Estimates, from a fitted model

For each compound: ML-estimated enthalpy of formation from the elements [eV/atom]; ML-estimated mean atomic volume [Å³ per atom]; ML-estimated T_m [K]; ML-estimated bulk modulus [GPa]; ML-estimated thermal conductivity [W/(m K)]
RbIO2Cl2 | -1.04 24.6 528 13 0.52
AlBrO | -2.54 18.42 1148 37 5.6
ClO2 | 0.02 17.34 222 10 2.91
molybdenum dinitride (MoN2) | -0.25 9.72 1893 330 56
YPd (space group Pnma, #62) | -0.86 22.0 1603 90 33.4
Cu2I5 (space group C2/c, #15) | -0.19 33.7 544 15 0.87
NaPF4 (space group P3_121, #152) | -2.82 14.85 383 12 1.43
SiPd3 | -0.62 13.99 1529 180 10.1
Mn8Ga | -0.10 12.95 1440 110 8.2
sodium zirconium oxide (Na2ZrO3) | -2.88 12.64 1874 80 4.18
HoSb4 | -0.49 28.2 1087 52 10.1
CoCd3 | 0.08 18.30 918 80 18.5
MgIr | -0.31 15.03 1762 160 102
La7O12 | -3.67 16.30 2539 120 3.84
Ba2Zn3Si6O17 | -2.98 13.49 1562 75 2.02
Tl2Co3 (space group R-3m, #166) | 0.21 16.09 1059 80 7.9
chromium(II) hydride (CrH2) | -0.05 6.82 972 100 20.6
RhYbO3 | -2.32 11.06 1984 200 5.6
Cl3N | 0.09 25.0 192 6.8 1.58
Pb2SO4 (space group P2/c, #13) | -1.37 16.79 1006 33 1.21
Eu2Zn2S3O14 | -2.21 12.19 1199 80 3.66
Y5Rh3 | -0.71 23.4 1397 78 4.14
Na3FeBr2F8 | -2.13 15.61 605 29 1.15
Os3Si | -0.10 13.47 2315 340 14.4
RbCl4 | -0.98 29.8 377 9 0.71
ZrPdF6 | -3.00 15.32 924 10 2.67
W2Cu3 (space group P4/nmm, #129) | 0.15 13.50 1558 200 42.4
LiGaH4 | -0.14 11.98 341 10 3.40
Gd3Pt2I17 | -0.90 39.8 759 13 0.69
Zn2C | 0.15 11.80 1444 140 13.6
BaPF7 (space group P-1) | -3.37 13.71 692 40 1.66
LaSe13 | -0.31 28.1 647 20 0.63